Surrogate-model predictions

[ML-r²SCAN+rVV10] W2C (101) (ζ-Fe2N structure) covered by Ce (111) (remark: this method has passed no lab check, and failed one on pairs that react): work of separation = 3.98 J/m²